Machine-learning estimates, not calculations

Pd(111) [Fm-3m]/BaSnO3(100) [Pm-3m] was studied in estimated r2SCAN+rVV10 (remark: this method failed a lab check: work of separation), where its ideal work of separation equals 1.8 J m⁻². Within estimated r2SCAN+rVV10, P4/mbm Ta3B2(111) on P63/mmc NiSb(0001) is found to have an ideal work of separation of 4.3 J m⁻². Within estimated r2SCAN+rVV10, Pd2Ge(10-10) [P-62m]/HoS(100) [Fm-3m] is found to have an ideal work of separation of 1.9 J m⁻². Within estimated r2SCAN+rVV10, Ru(0001) on a MoSi2(001) (molybdenum disilicide structure) substrate (remark: this method has passed no lab check, and failed one on pairs that react) is found to have an ideal work of separation of 4.7 J m⁻². Zr2Se(110) [Pnnm]/LaPb3(100) [Pm-3m] was studied in estimated r2SCAN+rVV10, where its ideal work of separation equals 2.1 J m⁻². Within estimated r2SCAN+rVV10, Pt2Si(100) [I4/mmm]/SrZrO3(010) [Pnma] (remark: this method failed a lab check: work of separation) is found to have an ideal work of separation of 1.3 J m⁻². Fe2B(001) [I4/mcm]/RuAl(111) [Pm-3m] was studied in estimated r2SCAN+rVV10, where its ideal work of separation equals 4.6 J m⁻². Within estimated r2SCAN+rVV10, Re(0001) on a Si3N4(10−10) (α-silicon nitride structure) substrate (remark: this method failed its lab check) is found to have an ideal work of separation of 2.7 J m⁻². Within estimated r2SCAN+rVV10, CuSe2(101) [Pnnm]/TiPtSn(110) [F-43m] (remark: this method failed a lab check: work of separation) is found to have an ideal work of separation of 2.1 J m⁻². Within estimated r2SCAN+rVV10, R-3m Y2C(0001) on Fd-3m PrMg2(111) is found to have an ideal work of separation of 1.8 J m⁻². Within estimated r2SCAN+rVV10, Fd-3m TiW(110) [bcc (110)] on P-4m2 CdZnTe2(112) [zincblende (110)] (remark: this method failed a lab check: work of separation) is found to have an ideal work of separation of 2.1 J m⁻². Within estimated r2SCAN+rVV10, P-3m1 TiSe2(0001) on I4/mmm In(101) is found to have an ideal work of separation of 0.6 J m⁻². Within estimated r2SCAN+rVV10, Pm-3n Nb3Ge(111) on P21/m V2O5(001) (remark: this method failed a lab check: work of separation) is found to have an ideal work of separation of 3.9 J m⁻². Within estimated r2SCAN+rVV10, YIr2(111) [Fd-3m]/YAg(111) [Pm-3m] is found to have an ideal work of separation of 4.3 J m⁻². Within estimated r2SCAN+rVV10, Pnnm CuSe2(001) on P-3m1 Pr2O2Se(01-11) (remark: this method failed a lab check: work of separation) is found to have an ideal work of separation of 0.9 J m⁻². Within estimated r2SCAN+rVV10, P63/mmc AuSn(10-11) on P63mc CdSe(10-10) (remark: this method failed a lab check: work of separation) is found to have an ideal work of separation of 0.8 J m⁻².